# Values estimated by a neural network for possibly hypothetical materials

With an ML model of the study of adsorption in HSE06 (starting from r2SCAN+rVV10's structures), we obtain for BaPb3Te4(221) surface (space group #65) an adsorption energy E_ads of S at the HSE06 level of 0.51 eV.
Calculations on HfInSc14(110) surface (space group #123) with ML-RPBE yield a nitrogen adsorption energy calculated with the RPBE functional of -3.37 eV.
Calculations on AuCa2Te(021) surface (space group #63) with ML-RPBE yield an oxygen adsorption energy calculated with the RPBE functional of -1.07 eV.
With ML-r²SCAN, we obtain for AuCuMg3RhY3(20-21) surface (space group #174) an O adsorption energy (r2SCAN) of -3.07 eV.
Calculations on O4PbY2(130) surface (space group #63) with ML-RPBE yield a nitrogen adsorption energy calculated with the RPBE functional of 2.00 eV.
Calculations on the (10-14) surface of ScTaC2 (space group R-3m) with ML-r²SCAN yield an adsorption energy of CH3 calculated with the r²SCAN functional of 0.29 eV.
With an ML model of the study of adsorption in HSE06 (starting from r2SCAN's structures), we obtain for PtRhTe3(0001) surface (space group #166) an adsorption energy E_ads of OH calculated with the HSE06 hybrid functional of 1.33 eV.
Calculations on As3Be3Pr(100) surface (space group #62) with an ML model of the study of adsorption in HSE06+D4 (starting from r2SCAN's structures) yield an energy of adsorption of sulfur from D4-corrected HSE06 of -0.71 eV.